Learned estimates of DFT results (not calculations).

| Formula | Symmetry | Functional | Result |
|---|---|---|---|
| monoclinic In<sub>7</sub>Te<sub>2</sub> | P2<sub>1</sub>/c | ML-r²SCAN+rVV10 | B<sub>0</sub> 35 GPa |
| (110)-oriented cubic SrCaAgSn surface | F-43m | an ML model of the study of adsorption in HSE06 (starting from r²SCAN's structures) | Cl adsorption energy (HSE06) -2.5 eV |